Formula & Space group & System & Functional & Remark & Result \\
\hline
YBiThTe2 & R3m & Zr on Y's site & ML-r2SCAN with HSE06 band edges & further charges may be stable & donor level (+1/0) above E_v 0.7 eV \\
YZnSe₃ & P2₁/c, #14 & vacancy on the zinc sublattice, growth conditions giving the lowest defect formation energy & ML-r2SCAN with HSE06 band edges & further charges may be stable & formation energy with the Fermi level at midgap 0.6 eV \\
BaSeO₃ & R3c, #161 & - & ML-r2SCAN & without LO-TO splitting & highest optical phonon frequency at Γ 790 1/cm \\
Mg₅Sc₃₅Pd₁₆ & Cmmm, #65 & (0 4 1) face & ML-r2SCAN+rVV10 & - & γ_surf 1.4 J/m2 \\
Ca₃Mg₃Tl₂Br₈Cl₆ & C2/m, #12 & - & ML-r2SCAN+rVV10 & - & m_h* 2.4 m_e \\
Cs2RbAg3Sb2 & R-3m & - & ML-r2SCAN+rVV10 & - & formation enthalpy -0.4 eV/atom \\
amorphous SiO2/HfO2 with an oxide layer of 75% Ac and 25% Mo & - & - & ML-r2SCAN & a learned potential made the glass; this method failed a lab check; the HfO2 is largely crystalline & ΔVt -0.53 V \\
In₀.₃₁₂₅Ga₀.₆₈₇₅As₀.₂₅Sb₀.₇₅–ZnMgSe (Zn content 6.25%) heterointerface, (110) orientation, at the in-plane lattice constant of InP & - & - & ML-HSE06 with spin–orbit coupling & this method failed a lab check & valence band offset (In₀.₃₁₂₅Ga₀.₆₈₇₅As₀.₂₅Sb₀.₇₅ relative to Zn₀.₀₆₂₅Mg₀.₉₃₇₅Se) 2.5 eV \\
ZrSiS/ML PdS₂ contact & - & - & ML-r2SCAN+rVV10 & - & unrelaxed W_sep 0.3 J/m2 \\
non-crystalline Si₀.₅₄Mg₀.₄Ta₀.₀₆O₁.₆₃ & - & - & ML-r2SCAN & a learned potential made the glass & formation energy -2.9 eV/atom \\
CeHf₃N₄ & P6̄c2, #188 & - & ML-r2SCAN & - & predicted VBM–CBM gap 0.0 eV \\
Sr₀.₅Pb₀.₅Hf₀.₅Ge₀.₅O₃–K₀.₅Ag₀.₅Nb₀.₂₅Sb₀.₇₅O₃ heterointerface, (001) orientation, at the in-plane lattice constant of SrTiO₃ & - & - & an ML model of a dielectric-dependent hybrid with spin–orbit coupling & this method failed a lab check & conduction band offset (K₀.₅Ag₀.₅Nb₀.₂₅Sb₀.₇₅O₃ relative to Sr₀.₅Pb₀.₅Hf₀.₅Ge₀.₅O₃) -2.2 eV \\